Predictions of a model fitted to DFT for possibly hypothetical materials (not first-principles results):

Within ML-r2SCAN, Zr2MoC3 (Pmma) is found to have a shear modulus of 184 GPa.

Within ML-r2SCAN, BeIn2SnP4 (I-4) (remark: without LO-TO splitting) is found to have a highest zone-center phonon frequency of 504 cm-1.